crystal  space group  system  functional  remark  result
Ag$_3$TaS$_4$  P$\bar{4}$3m, no. 215  W atom occupying a Ta lattice site, in the growth limit that most favours this defect  ML-r²SCAN+rVV10 with HSE06 band edges  further charges may be stable  formation energy with Fermi level in mid gap 1.86 eV
film of NiSi$_2$ (110) on GeTe$_2$ (0001) [P$\bar{3}$m1]  -  -  ML-r²SCAN+rVV10 with HSE06 band edges  this method failed a lab check  electron barrier 0.22 eV
amorphous Ge28Se55S17  -  -  ML-r²SCAN+rVV10  a learned potential made the glass  formation energy -0.18 eV/atom
MgZrMnF$_9$  Fmmm, no. 69  T/K = 300  ML-r²SCAN+U  -  isotopically pure lattice thermal conductivity 2.65 W/(m K)
PtTe$_2$/single-layer SnSe  -  -  ML-r²SCAN+rVV10 with HSE06 band edges  this method failed a lab check  electron barrier 0.93 eV
Ti$_2$Fe$_2$Zn  Immm, no. 71  -  ML-r²SCAN  -  plasma frequency 3.43 eV
Pb$_4$Nb$_3$Se$_6$  P31m, no. 157  -  ML-r²SCAN+rVV10  -  estimated band gap 0.00 eV
amorphous Si74Co20Ge6 oxide  -  -  ML-r²SCAN  a learned potential made the glass  static dielectric constant 4.65
Si$_{0.78}$Ca$_{0.22}$O$_{1.43}$N$_{0.23}$ glass  -  -  ML-r²SCAN+rVV10  a learned potential made the glass  density 2.59 g/cm³
Pu$_2$HCl$_3$  C2/m, no. 12  -  ML-r²SCAN  -  formation energy -1.87 eV per atom
Sb$_2$Te$_3$ (antimony tritelluride)  Pnma, no. 62  (001) slab  ML-r²SCAN+D4  -  ionization energy 5.00 eV
Sc3Zn2Ge3  Cmcm  -  ML-r²SCAN  -  formation energy -0.64 eV per atom
CsMg4Ag7Br16  Pmmm  -  ML-r²SCAN+rVV10  -  electron effective mass 0.30 electron masses
CeAl2N3  Cmc21  neutral N vacancy, N-rich  ML-GGA-PBEsol  -  formation energy 4.06 eV
Sn3PTe2  C2/c  -  ML-r²SCAN+rVV10  -  plasma frequency 4.37 eV
Pd8Ge  I4/mmm  (100) surface  ML-r²SCAN  -  work function 4.79 eV
Ba$_3$La$_2$Cd$_{15}$  P$\bar{1}$, no. 2  -  ML-r²SCAN  -  formation energy -0.33 eV per atom
Lu on In2AsP(110)  -  -  ML-r²SCAN  -  interface energy -3.52 J/m²
C16H8F4O2  C2/c  -  ML-r²SCAN+rVV10  -  electron effective mass 4.7 electron masses
CsAlSe$_2$  I$\bar{4}$2d, no. 122  -  ML-HSE06 with spin-orbit coupling where it matters, over all directions  -  electron effective mass 0.28 electron masses
Fe$_{52}$Al$_{28}$Ni$_{13}$Cr$_7$ glass  -  -  ML-r²SCAN  a learned potential made the glass  density 6.32 g/cm³
Fr14SnSe7Br30Cl14  I4/mmm  -  ML-r²SCAN+rVV10  -  hole mass 2.59 m_e
BaLa$_2$O$_4$  C2/m, no. 12  Ba self-interstitial, in the growth limit that most favours this defect  ML-r²SCAN+rVV10 with HSE06 band edges  further charges may be stable  formation energy with Fermi level in mid gap 0.93 eV
Mo$_2$B/O-terminated diamond (111)  -  -  ML-r²SCAN with HSE06 band edges  this method failed a lab check  electron barrier 3.01 eV
MgMn$_4$Be$_7$Te$_{12}$  P$\bar{1}$, no. 2  T/K = 300  ML-r²SCAN+rVV10  -  isotopically pure lattice thermal conductivity 5.9 W/(m K)
BaZr0.5Sn0.5O3/K0.5Na0.5SbO3 on NaTaO3(001)  -  -  an ML model of a dielectric-dependent hybrid with spin–orbit coupling  this method failed a lab check  hole barrier from the first layer into the second 0.38 eV
Sb (01$\bar{1}$2)/single-layer BiOCl  -  -  ML-r²SCAN+rVV10  -  unrelaxed work of separation 0.26 J/m²
Ca$_2$GeSe$_4$  Pnma, no. 62  Se-on-Ge antisite defect  ML-DD-RSH-CAM  further charges may be stable  transition level above valence band (0/-1) 2.41 eV
TiO$_2$-ZrO$_2$-Nb$_2$O$_5$ glass (31.6 mol% ZrO$_2$ and 5.3 mol% Nb$_2$O$_5$, balance TiO$_2$)  -  -  ML-r²SCAN+rVV10  a learned potential made the glass  Young's modulus 124 GPa
PtSn/CdTe (110)  -  -  ML-r²SCAN with HSE06 band edges  this method failed a lab check  electron barrier 0.30 eV
Cs$_5$Mg$_3$HF$_{10}$  Immm, no. 71  -  ML-HSE06  -  estimated band gap 6.32 eV
Te$_{67}$Se$_{20}$Si$_9$As$_4$ glass  -  -  ML-r²SCAN+D3  a learned potential made the glass  formation energy 0.02 eV/atom